Task: estimate the ML-r²SCAN result for the (116) surface of Ba2TiO4 (space group I4/mmm) (from the bulk band edges).
Answer: valence band maximum below the vacuum level 4.40 eV

Task: estimate the ML-r²SCAN result for Pd5AgP (space group P4/mmm, No. 123).
Answer: electron-phonon resistivity at 300 K 9.2 μΩ cm

Task: estimate the ML-r²SCAN result for the Cr_P–P_Cr double antisite in Cr5P12Rh10 (space group P4/mnc, No. 128) (charge: 0).
Answer: energy cost of swapping two nearby atoms 1.99 eV

Q: What does ML-r²SCAN give for a-SiO2/a-HfO2 (oxide layer: 75% C + 25% Mg) (remark: a learned potential made the glass; this method failed a lab check; the HfO2 is largely crystalline)?
A: The Vth shift is -0.544 V.

Task: estimate the ML-GW (G₀W₀@r2SCAN) result for GdZr3C2N4O4 (space group C2, No. 5).
Answer: estimated Eg 2.20 eV

Q: What does ML-r²SCAN give for the YH2/Ge(001) metal-semiconductor junction?
A: The areal energy density of the interface is 0.15 J/m^2.

Task: estimate the ML-r²SCAN result for the (11-1) surface of Ca8Ti7CrGa4 (space group C2/c).
Answer: work function Φ 2.90 eV

Task: estimate the ML-HSE06 + SOC result for the Al0.4375Ga0.5625P0.6875Sb0.3125–In0.375Al0.625As0.5P0.5 heterointerface, strained to ZnS0.625Te0.375 (110) (remark: this method failed a lab check).
Answer: Ev(Al0.4375Ga0.5625P0.6875Sb0.3125) - Ev(In0.375Al0.625As0.5P0.5) 0.47 eV

Q: What does ML-r²SCAN give for the (01-12) surface of Zr5Ga2Si3 (space group R-3m)?
A: The surface energy per unit area is 1.58 J/m^2.

Task: estimate the ML-r²SCAN result for a CsK2CuS2(101) slab (space group Pnnm, No. 58).
Answer: valence band maximum below the vacuum level 2.47 eV

Q: What does ML-HSE give for an Al substitutional on Zr in NZP-type SrZr4(PO4)6 (remark: further charges may be stable)?
A: The (0/-) charge transition level above the VBM is 0.84 eV.

Q: What does ML-DD-RSH-CAM give for Nb on Ge's site in PbGe2O6 (space group C2/m) (remark: further charges may be stable)?
A: The (+/0) charge transition level above the VBM is 2.92 eV.

Q: What does ML-r2SCAN+U give for CuRuF6 (space group P-1, No. 2)?
A: The K0 is 36.4 GPa.

Task: estimate the ML-HSE result for KBaBiO4 (space group I4mm, No. 107).
Answer: estimated Eg 2.45 eV

Task: estimate the ML-r2SCAN+rVV10 result for Sn(100) on V-ended V3Si(001) (A15 structure) (remark: this method failed a lab check).
Answer: ideal work of separation (W_sep) 2.60 J/m^2

Q: What does ML-r2SCAN+rVV10 give for double-layer Sr2FeO3Br (remark: this method failed a lab check)?
A: The interfacial work of separation is 0.324 J/m^2.